Machine-learning estimates, not calculations

CoSi2(111) [Fm-3m] on a BaZnO2(10-10) [P3_121] substrate / estimated r2SCAN+rVV10 (remark: this method failed a lab check: work of separation) / ideal work of separation 1.83 J/m^2
I4/mcm KN3(001) on Pnma GeS(100) / estimated r2SCAN+rVV10 / ideal work of separation 0.22 J/m^2
Fm-3m Au(111) on I4/mcm Ta2B(101) / estimated r2SCAN+rVV10 / ideal work of separation 3.6 J/m^2
Cmcm TiSi2(010) on I41/amd Sn(101) / estimated r2SCAN+rVV10 / ideal work of separation 2.01 J/m^2